Machine-learning estimates, not calculations

{"compound": "Pnma Nb2C(100) on Pca21 HfO2(100)", "method": "surrogate r2SCAN+rVV10", "remark": "this method failed a lab check: work of separation", "interfacial work of separation [J/m^2]": 2.16}
{"compound": "Au(001) on Y2Si2O7(111) (thortveitite structure)", "method": "surrogate r2SCAN+rVV10", "remark": "this method failed a lab check: a work of adhesion's change between two substrates", "interfacial work of separation [J/m^2]": 0.68}